Estimated by a model fitted to DFT

- Pm-3m HoRh(110) on P21/m Ta2Se3(10-1): ML-r²SCAN+rVV10 work of separation 1.8 J/m²
- aluminum diboride (0001) on a ruthenium aluminide (100) substrate: ML-r²SCAN+rVV10 work of separation 6.6 J/m²
- ruthenium diboride (210)/magnesium (0001) interface: ML-r²SCAN+rVV10 (remark: this method has passed no lab check, and failed one on pairs that react) work of separation 2.5 J/m²
- P63/mmc Pt2B(0001) on P-6m2 NbN(10-11): ML-r²SCAN+rVV10 work of separation 4.1 J/m²
- NaErS2 (0001) on an AgLaOS (001) substrate: ML-r²SCAN+rVV10 work of separation 1.2 J/m²
- hafnium nitride (100) on an Ag2SiS3 (001) substrate: ML-r²SCAN+rVV10 (remark: this method failed a lab check: work of separation) work of separation 1.2 J/m²
- Fm-3m CoSi2(110) on Im-3m Mo(100): ML-r²SCAN+rVV10 work of separation 4.6 J/m²
- rubidium iodate (11-20) on a CdZnTe2 (100) [zincblende (110)] substrate: ML-r²SCAN+rVV10 work of separation 0.6 J/m²
- ScPd3 (100) on a ditantalum boride (101) substrate: ML-r²SCAN+rVV10 work of separation 4.2 J/m²
- potassium hydride (100) on a palladium diselenide (001) substrate: ML-r²SCAN+rVV10 work of separation 0.5 J/m²
- Ta2Te3 (20-1) on a palladium diarsenide (100) substrate: ML-r²SCAN+rVV10 work of separation 0.5 J/m²
- I4/mcm TiSb2(112) on Cmc21 Mg2PN3(100): ML-r²SCAN+rVV10 (remark: this method failed a lab check: work of separation) work of separation 1.3 J/m²
- Ti-ended Ti2SC (0001)/lanthanum (111) interface: ML-r²SCAN+rVV10 (remark: this method has passed no lab check, and failed one on pairs that react) work of separation 2.6 J/m²
- rutile-type titanium dioxide (101)/gallium (010) interface: ML-r²SCAN+rVV10 (remark: this method failed a lab check: a work of adhesion's change between two substrates) work of separation 0.9 J/m²
- PrMg (110) on a barium orthovanadate (0001) substrate: ML-r²SCAN+rVV10 (remark: this method failed a lab check: work of separation) work of separation 0.6 J/m²
- cesium bromide (110) on a potassium antimonide (0001) substrate: ML-r²SCAN+rVV10 work of separation 0.2 J/m²